Machine-learning estimates for possibly hypothetical materials (not calculations):

When amorphous In70Ga20Ba10 oxide is calculated with ML-r²SCAN (remark: a learned potential made the glass), the static dielectric constant is 14.9.

When Y2CdSiGe in P63/mcm is calculated with ML-r²SCAN, the resistivity at 300 K is 66 μΩ cm.

We ran an ML model of a dielectric-dependent hybrid + spin-orbit coupling on LaAl0.5Lu0.5O3/KTa0.75Nb0.25O3 on PbSnO3(001) (remark: this method failed a lab check) and found that its hole barrier from the first layer into the second is 0.02 eV.

We ran ML-r²SCAN+rVV10 on tetragonal CsPrSeS3 in No. 88 and found that its mean electron effective mass is 0.54 electron masses.

When amorphous SnSe (atomic ratio Sn:Se = 4:96) is calculated with ML-r²SCAN+rVV10 (remark: a learned potential made the glass), the density is 4.27 g/cm³.

When monoclinic KRb3Sm4C4S16 in No. 11 is calculated with ML-r²SCAN and r²SCAN+rVV10, the static dielectric constant is 9.1.

We ran an ML model of a learned potential on amorphous GeSbSeS (atomic ratio Ge:Sb:Se:S = 4:9:71:16) and found that its density is 4.02 g/cm³.

When triclinic K15Ir3Os3RhF52 in No. 2 is calculated with ML-r²SCAN, the shear modulus is 10.0 GPa.

When a (10-14) slab of trigonal La5Sm3Bi3Se3 in No. 150 is calculated with ML-r²SCAN+rVV10, the work function is 3.03 eV.

We ran ML-r²SCAN on Rh as a dilute alloying solute in hexagonal La in No. 194 and found that its heat of solution from its element is -0.70 eV.

We ran ML-HSE on triclinic Mg2Bi2O7 in No. 1 and found that its electronic permittivity is 4.60.

We ran ML-r²SCAN on triclinic ZrVO3N in No. 2 and found that its electronic permittivity by r2SCAN is 7.02.

When Y11Si5Ag6Sb6As in P63/mmc is calculated with ML-r²SCAN+rVV10, the mean linear thermal expansion at 300 K is 11.2 ppm/K.

When amorphous Zn18.9In13.8Sn9.2O58.1 is calculated with ML-r²SCAN+rVV10 (remark: a learned potential made the glass), the formation energy is -1.69 eV/atom.

We ran ML-r²SCAN on LiPtGe3 in I4mm (remark: without LO-TO splitting) and found that its highest zone-center phonon frequency is 283 cm⁻¹.

We ran ML-r²SCAN on tetragonal TiSe in No. 99 and found that its shear modulus is 69 GPa.